Neural-network predictions for known or invented materials (not first-principles results)

Formula & Functional & Remark & Separation work [J/m2] \\
\hline
film of LaRu₂(111) on InSiTe₃(0001) & ML-r2SCAN+rVV10 & this method failed a lab check & 1.9 \\